Values estimated by a neural network for materials that may not exist (not calculations)

compound & space group & method & remark & result \\
\hline
Ac9La3Ge4TeN3 & Pm-3m, No. 221 & ML-r²SCAN+rVV10 & - & longitudinal sound speed 3.78 km/s \\
amorphous Si51Ge49 oxide & - & ML-r²SCAN+rVV10 & a learned potential made the glass & mean coordination of the cations 4.01 \\
YAl4Co9Si2Ni4 & R-3m & ML-DFT-r2SCAN & - & interband ε2 (5 eV) 7.62 \\
Y2ScZn9In2 & Cm, No. 8 & ML-DFT-r2SCAN & - & reflectance (dip in reflectance) 55.6 % \\